Surrogate-model predictions

compound, symmetry, case, method, result
fluorite CaF2, -, scandium–hydrogen complex (Sc_Ca–H_i), surrogate hybrid DFT (HSE06), "pairing energy (Sc_Ca^{1-} + H_i^{1-} ⇌ (Sc_Ca–H_i)^{2-}, energy released on pairing) -0.29 eV"
MgO (magnesium oxide), -, niobium–yttrium complex (Nb_Mg–Y_Mg), estimated hybrid DFT (HSE06), "pairing energy (Nb_Mg^{2+} + Y_Mg^{1+} ⇌ (Nb_Mg–Y_Mg)^{3+}, energy released on pairing) -0.75 eV"
zinc-blende SiGe, -, "carbon–iron complex (C_Si–Fe_Ge), atomically ordered alloy", ML-hybrid DFT (HSE06), "pairing energy (neutral pair from neutral constituents, energy released on pairing) 0.34 eV"
AlN (aluminum nitride), -, arsenic–chlorine complex (As_N–Cl_N), ML-hybrid DFT (HSE06), "pairing energy (neutral pair from neutral constituents, energy released on pairing) 0.3 eV"
zircon-type ZrSiO4, -, phosphorus–selenium complex (P_Si–Se_O), ML-hybrid DFT (HSE06), "pairing energy (P_Si^{1+} + Se_O^{2+} ⇌ (P_Si–Se_O)^{3+}, energy released on pairing) -0.76 eV"
tetragonal SrTiO3, I4/mcm, boron–vacancy complex (B_Sr–V_Sr), ML-estimated hybrid DFT (HSE06), "pairing energy (B_Sr^{1-} + V_Sr^{2-} ⇌ (B_Sr–V_Sr)^{3-}, energy released on pairing) 0.03 eV"
sinoite (Si2N2O), -, arsenic–nitrogen complex (As_N–N_O), surrogate hybrid DFT (HSE06), "pairing energy (EF at midgap, energy released on pairing) 0.03 eV"
quartz (SiO2), P3221, germanium–potassium complex (Ge_Si–K_Si), ML-hybrid DFT (HSE06), "pairing energy (Ge_Si^{0} + K_Si^{1+} + h⁺ ⇌ (Ge_Si–K_Si)^{2+}, energy released on pairing) 0.49 eV"
theta-Al2O3, -, zirconium–lithium complex (Zr_Al–Li_i), estimated hybrid DFT (HSE06), "pairing energy (EF at midgap, energy released on pairing) -0.45 eV"
C, Fd-3m, boron–platinum complex (B_C–Pt_C), ML-hybrid DFT (HSE06), "pairing energy (B_C^{1-} + Pt_C^{1-} ⇌ (B_C–Pt_C)^{2-}, energy released on pairing) -0.92 eV"
Ge, -, sulfur–zinc complex (S_Ge–Zn_Ge), surrogate hybrid DFT (HSE06), "pairing energy (S_Ge^{2+} + Zn_Ge^{2-} ⇌ (S_Ge–Zn_Ge)^{0}, energy released on pairing) 1.73 eV"
InGaZnO4, P2/m, "Al on Zn's site next to Ge on In's site, an ordered alloy", estimated hybrid DFT (HSE06), "pairing energy (Al_Zn^{1+} + Ge_In^{1+} ⇌ (Al_Zn–Ge_In)^{2+}, energy released on pairing) -0.31 eV"